Machine-learning estimates (not simulated directly):

crystal & space group & system & method & remark & result \\
\hline
NbRuSb(110) (F$\bar{4}$3m) on GaAs(110) (F$\bar{4}$3m) & - & - & ML-r²SCAN+rVV10 with HSE06 band edges & - & valence band step from GaAs to NbRuSb 0.21 eV \\
Hf$_{3}$V$_{2}$Si$_{4}$ (hafnium vanadium silicide) & P4$_{1}$2$_{1}$2 & (110) surface & ML-r²SCAN & - & work function Φ 4.44 eV \\
V4CrRh5 & P4/mmm & - & ML-r²SCAN & - & formation enthalpy -0.35 eV per atom \\
a-Si$_{0.75}$Ba$_{0.2}$B$_{0.05}$O$_{1.775}$ & - & - & ML-r²SCAN with HSE06's shift & a learned potential made the glass; this method failed a lab check & estimated Tauc-plot optical bandgap 6.45 eV \\
PdCrTeO$_{6}$ & P4$_{2}$nm & - & ML-r²SCAN & without LO-TO splitting & highest optical phonon frequency at Γ 731 cm^-1 \\
Ca$_{5}$PdSe$_{6}$ (calcium palladium selenide) & P4$_{2}$/mmc & temperature: 300 & ML-r²SCAN & - & κ$_{L}$ (avg., isotopically pure, 300 K, r2SCAN-BTE) 5.3 W m⁻¹ K⁻¹ \\
Ba$_{3}$SnTe$_{4}$ (barium tin telluride) & Pmn2$_{1}$ & - & ML-r²SCAN+rVV10 & - & m$_{e}$* 0.46 m₀ \\
KScGeBr$_{6}$ & P$\bar{3}$1c & - & ML-r²SCAN+rVV10 & - & hole effective mass 11.0 m₀ \\
MnFeSn & Pmmn & (010) surface & ML-r²SCAN & - & work function Φ 4.40 eV \\
Ba2Pa2Ni4TeO14 & I-4 & (001) surface, from the bulk band edges & ML-r²SCAN+U & - & ionisation energy 4.16 eV \\
CaYCrO4 & Pnma & - & ML-r²SCAN+U & - & m$_{e}$* 1.84 m₀ \\
PbZn$_{6}$Pd$_{7}$F$_{42}$ (lead zinc palladium fluoride) & P1 & F$_\text{i}$ migration, ion charge: 2, path: the easiest & ML-HSE06 on a learned potential's paths & - & migration energy ΔE$_{m}$ 0.73 eV \\
Ca$_{3}$C$_{3}$Se & R3m & - & ML-r²SCAN & - & estimated electronic band gap 1.76 eV \\
Li2AuF6 & P21/c & - & ML-HSE06 & - & estimated electronic band gap 2.59 eV \\
Ba3Cu7Ag3F25 & I-4 & (312) surface & ML-r²SCAN & - & work function Φ 6.02 eV \\
CdFeN$_{2}$ (cadmium iron nitride) & I$\bar{4}$2d & - & ML-r²SCAN & - & formation enthalpy 0.13 eV per atom \\